# Approximate values from a learned model for real and hypothetical materials (not calculations)

With ML-DFT-r2SCAN, we obtain for amorphous zirconium lanthanum oxynitride (Zr0.71La0.29O1.046N0.539) (remark: a learned potential made the glass) a static dielectric constant of 27.3. Calculations on a-Si0.55La0.31Nb0.14Ox with ML-DFT-r2SCAN (remark: a learned potential made the glass) yield a static dielectric constant of 11.5. With ML-DFT-r2SCAN, we obtain for a-Hf0.5Sn0.25In0.25Ox (remark: a learned potential made the glass) a static dielectric constant of 17.0. With ML-DFT-r2SCAN, we obtain for a-Te0.42Ge0.37Sb0.21 (remark: a learned potential made the glass) a static dielectric constant of 36.2. Calculations on amorphous As39In35Nb26 oxide with ML-DFT-r2SCAN (remark: a learned potential made the glass) yield a static dielectric constant of 13.8. With ML-DFT-r2SCAN, we obtain for a-Se0.75Sb0.21Ge0.04 (remark: a learned potential made the glass) a static dielectric constant of 17.4. With ML-DFT-r2SCAN, we obtain for a-Si0.75Sr0.25Ox (remark: a learned potential made the glass) a static dielectric constant of 6.39. With ML-DFT-r2SCAN, we obtain for a-Se0.85Al0.15 (remark: a learned potential made the glass) a static dielectric constant of 8.8. With ML-DFT-r2SCAN, we obtain for amorphous Na82Ge9B9 oxynitride with 10% N (remark: a learned potential made the glass) a static dielectric constant of 8.4. Calculations on amorphous In76Sn24 oxide with ML-DFT-r2SCAN (remark: a learned potential made the glass) yield a static dielectric constant of 15.9. With ML-DFT-r2SCAN, we obtain for a-Zn0.45W0.27Ge0.23Sn0.05Ox (remark: a learned potential made the glass) a static dielectric constant of 10.9. With ML-DFT-r2SCAN, we obtain for a-Ta0.89Al0.08Nb0.03Ox (remark: a learned potential made the glass) a static dielectric constant of 17.5.